ML-r²SCAN+rVV10 predicts that glassy Y₂O₃-MgO-HfO₂ (molar ratio 36.1:34:29.9) (remark: a learned potential made the glass) has a formation energy per atom of -3.6 eV/atom.

ML-r²SCAN+rVV10 predicts that glassy S₄₆Nb₄₁Ge₉Si₄ (remark: a learned potential made the glass) has a formation energy per atom of -0.7 eV/atom.

ML-r2SCAN gives melt-quenched amorphous Ca₆₂Zr₂₃Mg₁₀Pd₅ (remark: a learned potential made the glass) a formation energy per atom of 0.1 eV/atom.

ML-r²SCAN+rVV10 gives glassy Ga₂O₃-La₂O₃-P₂O₅ (molar ratio 70:16:14) (remark: a learned potential made the glass) a formation energy per atom of -2.4 eV/atom.

ML-r²SCAN+rVV10 gives glassy Al₀.₅₂La₀.₂₂Hf₀.₁₆Si₀.₁O₁.₀₃N₀.₄ (remark: a learned potential made the glass) a formation energy per atom of -2.8 eV/atom.

ML-r²SCAN+rVV10 predicts that glassy Si₅₇C₃₂O₁₁ (density 2.331 g/cm³) (remark: a learned potential made the glass) has a formation energy per atom of -0.2 eV/atom.

ML-r²SCAN+rVV10 gives glassy ZrO₂-BaO-Sc₂O₃ (molar ratio 52.6:44.3:3.1) (remark: a learned potential made the glass) a formation energy per atom of -3.5 eV/atom.

ML-r2SCAN gives melt-quenched amorphous W₇₃Nb₂₇ (remark: a learned potential made the glass) a formation energy per atom of 0.4 eV/atom.

ML-r²SCAN+rVV10 gives amorphous C93H7 at 3.221 g/cm³ (remark: a learned potential made the glass) a formation energy per atom of 0.6 eV/atom.

ML-r2SCAN predicts that glassy B₅₀Ti₃₁Nb₁₉ (remark: a learned potential made the glass) has a formation energy per atom of -0.4 eV/atom.

ML-r²SCAN+rVV10 gives amorphous As29Sb56Te15 (remark: a learned potential made the glass) a formation energy per atom of 0.1 eV/atom.

ML-r²SCAN+rVV10 gives glassy La₂O₃-CaO (molar ratio 46:54) (remark: a learned potential made the glass) a formation energy per atom of -3.4 eV/atom.

ML-r²SCAN+rVV10 gives amorphous Ti51Ni27Ca22 oxide (remark: a learned potential made the glass) a formation energy per atom of -3.0 eV/atom.

ML-r²SCAN+rVV10 predicts that glassy In₂O₃-SnO₂ (27.6 mol% SnO₂, balance In₂O₃) (remark: a learned potential made the glass) has a formation energy per atom of -1.8 eV/atom.

ML-r²SCAN+rVV10 predicts that glassy Si₀.₇₂Ca₀.₂₈O₁.₀₇N₀.₄₄ (remark: a learned potential made the glass) has a formation energy per atom of -2.5 eV/atom.

ML-r2SCAN gives amorphous Co82B13C5 (remark: a learned potential made the glass) a formation energy per atom of 0.1 eV/atom.

ML-r²SCAN+rVV10 gives glassy Ta₂O₅-TiO₂-Nb₂O₅ (molar ratio 32.1:47.3:20.6) (remark: a learned potential made the glass) a formation energy per atom of -3.1 eV/atom.

ML-r²SCAN+rVV10 gives glassy Ge₅₂Zn₂₀Te₁₇Se₁₁ (remark: a learned potential made the glass) a formation energy per atom of -0.1 eV/atom.

ML-r²SCAN+rVV10 gives glassy Te₅₈Se₂₉Ge₁₃ (remark: a learned potential made the glass) a formation energy per atom of 0.0 eV/atom.

ML-r²SCAN+rVV10 predicts that glassy SiO₂-B₂O₃-K₂O (molar ratio 72.6:24.2:3.2) (remark: a learned potential made the glass) has a formation energy per atom of -2.8 eV/atom.

ML-r²SCAN+rVV10 predicts that glassy In₂O₃-ZnO-HfO₂ (molar ratio 34.2:33.6:32.2) (remark: a learned potential made the glass) has a formation energy per atom of -2.3 eV/atom.

ML-r²SCAN+rVV10 predicts that glassy Nb₂O₅-TeO₂ (molar ratio 80.2:19.8) (remark: a learned potential made the glass) has a formation energy per atom of -2.7 eV/atom.

ML-r²SCAN+rVV10 predicts that glassy Si₀.₆₂Ta₀.₃₈O₁.₇N₀.₃₂ (remark: a learned potential made the glass) has a formation energy per atom of -2.6 eV/atom.

ML-r²SCAN+rVV10 predicts that glassy Si₇₀N₁₅C₈O₇ (density 2.535 g/cm³) (remark: a learned potential made the glass) has a formation energy per atom of -0.3 eV/atom.

ML-r²SCAN+rVV10 predicts that glassy Se₈₆Ti₈Si₆ (remark: a learned potential made the glass) has a formation energy per atom of -0.2 eV/atom.

ML-r²SCAN+rVV10 gives glassy B₀.₇₂Sr₀.₂₈O₀.₄₆N₀.₆ (remark: a learned potential made the glass) a formation energy per atom of -1.8 eV/atom.

ML-r²SCAN+rVV10 predicts that glassy SiO₂-ZrO₂-Al₂O₃ (molar ratio 81.6:16.3:2) (remark: a learned potential made the glass) has a formation energy per atom of -3.1 eV/atom.

ML-r²SCAN+rVV10 predicts that glassy Si₀.₆₄N₀.₁₆H₀.₂ (density 2.211 g/cm³) (remark: a learned potential made the glass) has a formation energy per atom of -0.1 eV/atom.

ML-r²SCAN+rVV10 predicts that glassy Si₀.₈₄B₀.₁La₀.₀₆O₁.₂₈N₀.₄₃ (remark: a learned potential made the glass) has a formation energy per atom of -2.4 eV/atom.

ML-r²SCAN+rVV10 predicts that amorphous Pd57Bi43 oxide (remark: a learned potential made the glass) has a formation energy per atom of -1.1 eV/atom.

ML-r2SCAN predicts that melt-quenched amorphous Fe₄₈Co₂₅B₁₉Cr₈ (remark: a learned potential made the glass) has a formation energy per atom of 0.1 eV/atom.

ML-r²SCAN+rVV10 predicts that glassy Bi₃₄As₃₃S₃₃ (remark: a learned potential made the glass) has a formation energy per atom of -0.1 eV/atom.